La11Se8S8 [P-4, tetragonal] by ML-DFT-r2SCAN → vibrational free energy (50 K) 25.9 meV/atom
Sr3PdY [Cmcm] by ML-DFT-r2SCAN → transverse sound speed 1.68 km/s
Hf4Co2Pt5 [P2/m, monoclinic] by ML-DFT-r2SCAN → states at Fermi level with spin-orbit coupling 0.461 per eV per atom
Ti2PtIrCu2Al2 [P-4m2, tetragonal] by ML-DFT-r2SCAN → resistivity times mean free path along worst axis 15.6 ×10⁻¹⁶ Ω m²
Cs15BaNaTbIn3Te15 [P-3m1, trigonal] by ML-r²SCAN+rVV10 shifted to the HSE06 gap → onset of direct absorption at 10 per μm 2.98 eV
Y4Zr5VSn2Pd12 [C2/m] by ML-DFT-r2SCAN → longitudinal sound speed 4.55 km/s
Zr2Zn7In7Cu15Ni [P4/mmm] by ML-DFT-r2SCAN → elastic constant (C13) 104 GPa
Ba2NiUO6 [C2/m, monoclinic] by ML-r²SCAN+U → density 7.51 g/cm³